Estimates from a network trained on simulations for possibly hypothetical materials.

- Mg2Ta2O7 [No. 12]: ML-r2SCAN strongest infrared line's intensity 2221 km/mol
- manganese nickel nitride [No. 115]: ML-r2SCAN sunlight absorbed by an opaque piece 48.9 %
- ordered CdSi0.5Ge0.5P2 [No. 82]: ML-r2SCAN isochoric specific heat at 298 K 0.387 J/(g K)
- neodymium sesquioxide [No. 167]: ML-r2SCAN Debye temperature of the mean phonon frequency 516 K
- cubic Laves phase LaIr2: ML-r2SCAN rms Fermi velocity 3.61 ×10⁵ m/s
- Rh2MnB2 [No. 55]: ML-r2SCAN size of the spin polarisation at Fermi level 0.3 %
- KDy(SiO3)2 [No. 1]: ML-r2SCAN hole Frohlich coupling 10.2
- Y4SnPSe2 [No. 10]: ML-r2SCAN+rVV10 elastic constant (C12) 38 GPa
- Ti4InMo2Ir5Rh2 [No. 123]: ML-r2SCAN interband ε2 (2 eV) 34.3
- Hf2Sc8Sn3PtRh4 [No. 156]: ML-r2SCAN bulk over shear modulus 2.47
- ordered ZnSiSb1.5As0.5 [No. 5], temp. 300 K: ML-r2SCAN+rVV10 lattice thermal diffusivity 11.8 mm²/s
- CaLa20Y3In16 [No. 97]: ML-r2SCAN reflectance (dip in reflectance) 55.2 %